Estimated by a model fitted to DFT

Fm-3m KCl(100) grown on Immm Rb2PtS2(001) / ML-r²SCAN+rVV10 / separation work 0.29 J m⁻²